Surrogate-model predictions

| crystal | theory | remark | result |
|---|---|---|---|
| film of NdZn(111) on Ge(111) | ML-estimated r2SCAN+rVV10 | this method failed a lab check: work of separation | interface separation energy 2.35 J/m² |
| film of LiPd(0001) on Zr$_{2}$Se(010) | ML-estimated r2SCAN+rVV10 | - | interface separation energy 2.96 J/m² |
| Fm-3m Ag(111) on Pnma SrH2(001) | ML-estimated r2SCAN+rVV10 | this method failed a lab check: work of separation | interface separation energy 0.92 J/m² |
| film of Co$_{2}$Al$_{9}$(101) on hexagonal GaN(10-10) | ML-estimated r2SCAN+rVV10 | this method failed a lab check: work of separation | interface separation energy 2.45 J/m² |
| Fm-3m Rb2Se(111) on P-3m1 Ba3MgNb2O9(0001) | ML-estimated r2SCAN+rVV10 | - | interface separation energy 0.97 J/m² |
| P-3m1 TiSe2(0001) on Pm-3n Nb3Pt(111) | ML-estimated r2SCAN+rVV10 | - | interface separation energy 2.58 J/m² |
| film of Sb(0001) on CoSn(0001) | ML-estimated r2SCAN+rVV10 | - | interface separation energy 1.79 J/m² |
| film of LaRh$_{2}$(110) on MgB$_{2}$(10-11) | ML-estimated r2SCAN+rVV10 | - | interface separation energy 3.09 J/m² |
| film of TiAl(101) on CuAl$_{2}$(110) | ML-estimated r2SCAN+rVV10 | - | interface separation energy 3.14 J/m² |
| film of CaH$_{2}$(011) on hexagonal Si$_{3}$N$_{4}$(10-10) | ML-estimated r2SCAN+rVV10 | - | interface separation energy 2.11 J/m² |
| Au(111)/berlinite-structured AlPO$_{4}$(10−12) interface | ML-estimated r2SCAN+rVV10 | this method failed a lab check: a work of adhesion's change between two substrates | work of interfacial separation per unit area 0.33 J/m² |
| film of Lu(0001) on RbDyO$_{2}$(0001) | ML-estimated r2SCAN+rVV10 | this method failed a lab check: work of separation | interface separation energy 0.32 J/m² |
| Au(001)/TiAl-ended antiperovskite-structured Ti$_{3}$AlC(111) interface | ML-estimated r2SCAN+rVV10 | this method has passed no lab check, and failed one on pairs that react | work of interfacial separation per unit area 3.92 J/m² |
| Cu(001)/Ca-ended orthorhombic perovskite-structured CaSnO$_{3}$(010) interface | ML-estimated r2SCAN+rVV10 | this method failed a lab check: a work of adhesion's change between two substrates | work of interfacial separation per unit area 1.11 J/m² |
| film of PtSe$_{2}$(0001) on SiC(111)B (F-43m) | ML-estimated r2SCAN+rVV10 | this method failed a lab check: work of separation | interface separation energy 0.75 J/m² |
| Pm-3n Nb3Au(100) on I-43d Y2C3(100) | ML-estimated r2SCAN+rVV10 | - | interface separation energy 2.69 J/m² |
| film of ZrTe(11-20) on MoSe$_{2}$(0001) | ML-estimated r2SCAN+rVV10 | this method failed a lab check: work of separation | interface separation energy 0.4 J/m² |
| film of ZrSi$_{2}$(021) on CuBSe$_{2}$(101) | ML-estimated r2SCAN+rVV10 | this method failed a lab check: work of separation | interface separation energy 1.35 J/m² |
| film of ZrGe$_{2}$(010) on LiGa(111) | ML-estimated r2SCAN+rVV10 | - | interface separation energy 1.42 J/m² |
| Sb(0001) on Ti-ended Ti3AlC2(0001) (312 MAX structure) | ML-estimated r2SCAN+rVV10 | this method has passed no lab check, and failed one on pairs that react | work of interfacial separation per unit area 2.22 J/m² |
| hafnium oxide (101) (P42/nmc) covered by RbLaS2(0001) (R-3m) | ML-estimated r2SCAN+rVV10 | - | interface separation energy 0.21 J/m² |
| film of Ir$_{2}$P(110) on Rh$_{2}$P(110) | ML-estimated r2SCAN+rVV10 | - | interface separation energy 4.67 J/m² |
| film of Ca$_{4}$P$_{2}$O(101) on RbLaSe$_{2}$(0001) | ML-estimated r2SCAN+rVV10 | - | interface separation energy 0.74 J/m² |
| P4/mmm TiAl(101) on Immm CsS(101) | ML-estimated r2SCAN+rVV10 | this method failed a lab check: work of separation | interface separation energy 2.36 J/m² |
| film of Li(110) on V$_{2}$GaC(0001) | ML-estimated r2SCAN+rVV10 | - | interface separation energy 2.14 J/m² |
| film of Zr$_{2}$Si(101) on CaCl$_{2}$(100) | ML-estimated r2SCAN+rVV10 | this method failed a lab check: work of separation | interface separation energy 0.78 J/m² |
| film of RuAl(111) on SrCuAs(11-20) | ML-estimated r2SCAN+rVV10 | this method failed a lab check: work of separation | interface separation energy 2.88 J/m² |
| film of TiRe(111) on SrPd$_{2}$(111) | ML-estimated r2SCAN+rVV10 | - | interface separation energy 2.58 J/m² |
| P63/mmc Hf(0001) on P4/nmm SrTiN2(001) | ML-estimated r2SCAN+rVV10 | this method failed a lab check: work of separation | interface separation energy 1.61 J/m² |
| film of TaN(10-11) (P-6m2) on AlB$_{2}$(10-11) | ML-estimated r2SCAN+rVV10 | - | interface separation energy 3.43 J/m² |
| Zn(0001)/rutile-structured SnO$_{2}$(100) interface | ML-estimated r2SCAN+rVV10 | this method failed a lab check: a work of adhesion's change between two substrates | work of interfacial separation per unit area 0.85 J/m² |
| I4/mmm WSi2(001) on I4/mcm SrS2(100) | ML-estimated r2SCAN+rVV10 | this method failed a lab check: work of separation | interface separation energy 1.29 J/m² |